# Machine-learning estimates (not calculations)

When amorphous Mg63Ba28B9 oxide is calculated with ML-r2SCAN+rVV10 (remark: a learned potential made the glass), the formation energy E_f is -2.88 eV/atom.